Estimated by a model fitted to DFT

crystal	theory	remark	W_sep [J/m²]
Ti₆O (0001)/SrS₂ (001)	ML-predicted r2SCAN+rVV10	this method failed a lab check: work of separation	3.58
CuBr (100)/Cs₂O (101̄4)	ML-predicted r2SCAN+rVV10	-	0.91
Pm-3m LaZn(111) on Pm-3m MgAg(111)	ML-predicted r2SCAN+rVV10	-	2.17
P42/mnm ZnF2(101) on Pnma YScO3(110)	ML-predicted r2SCAN+rVV10	-	1.96